These calculated values have been blurred a little, so none is exact

[approximate HSE] gallium mononitride (GaN), Mg substituting for Ga adjacent to Cd substituting for Ga (Mg(Ga)–Cd(Ga)): transition level ε(2-/-) measured from the VBM = 1.39 eV
[approximate HSE] rutile GeO2 (P42/mnm), vacancy of Ge next to a vacancy of O (remark: v_Ge–v_O(+2) can rearrange into a lower defect; the host may rearrange around v_Ge–v_O(+2); a lower state of v_Ge–v_O(+2) may be missing; the host may rearrange around v_Ge–v_O(+1); v_Ge–v_O can rearrange into a lower defect): transition level ε(+/2+) measured down from the CBM = 2.62 eV
[approximate HSE] 4H-SiC (P63mc), F on C's site next to interstitial O: transition level ε(0/+) measured from the VBM = 2.98 eV
[approximate HSE] alpha-quartz silicon(IV) oxide, K in an interstitial position adjacent to Ga substituting for Si (Kᵢ–Ga(Si)) (remark: the host may rearrange around Ga_Si–K_i(-2); some electrons of Ga_Si–K_i(-2) may be the host's own; the host may rearrange around K_i(-1)): complex binding energy (positive = bound) for Ga(Si)′ + Kᵢ′ → (Ga(Si)-Kᵢ)′′ = 0.8 eV
[approximate HSE] alpha-aluminum(III) oxide (R3̄c, No. 167), Mg substituting for Al adjacent to Ca substituting for Al (Mg(Al)–Ca(Al)): complex binding energy (positive = bound) for Fermi level at the conduction band minimum = -0.69 eV
[approximate HSE] cubic diindium trioxide, O self-interstitial adjacent to the O self-interstitial (Oᵢ–Oᵢ): complex binding energy (positive = bound) for Oᵢ• + Oᵢ• → (Oᵢ-Oᵢ)•• = -0.08 eV
[approximate HSE] baddeleyite-type hafnium(IV) oxide, F in an interstitial position adjacent to Zr substituting for Hf (Fᵢ–Zr(Hf)) (remark: the host may rearrange around Zr_Hf–F_i(0); Zr_Hf–F_i can rearrange into a lower defect; the host may rearrange around F_i(0); F_i can rearrange into a lower defect): complex binding energy (positive = bound) for Zr(Hf)× + Fᵢ× → (Zr(Hf)-Fᵢ)× = 0.01 eV
[approximate r²SCAN] tetragonal strontium titanium trioxide (SrTiO₃) (I4/mcm, No. 140), La interstitial migration, tetragonal, 3+ charge state (remark: In r2SCAN a form with the displaced host atom further from the guest, or the host further rearranged, lies up to 0.8 eV below the lowest compact form): Em (3D) = 1.49 eV
[approximate HSE] rhombohedral LaAlO3 (R-3c), Sr on La's site next to a vacancy of Al: complex binding energy (positive = bound) for Fermi level at the conduction band minimum = -0.26 eV
[approximate HSE] zinc blende Si₀.₅Ge₀.₅ (F4̄3m, No. 216), Sn substituting for Ge adjacent to C substituting for Si (Sn(Ge)–C(Si)), ordered alloy (remark: C_Si–Sn_Ge(0) can rearrange into a lower defect; C_Si(0) can rearrange into a lower defect; Sn_Ge(0) can rearrange into a lower defect): complex binding energy (positive = bound) for Fermi level at the valence band maximum = 0.26 eV
[approximate r²SCAN] SnO (P4/nmm), Zr migration by the interstitial mechanism, tetragonal, charge +2 (remark: In r2SCAN a form with the displaced host atom further from the guest, or the host further rearranged, lies up to 0.6 eV below the lowest compact form; The lowest form's or the saddle's largest moves, in the smaller cell and then in HSE06, add up to over 0.8 Å, so HSE06's value is less sure): migration barrier in the (0 0 1) plane = 1.53 eV
[approximate HSE] HfZrO4 (Pc), F on O's site next to W on Hf's site, an ordered alloy: transition level ε(2+/3+) measured from the VBM = 2.63 eV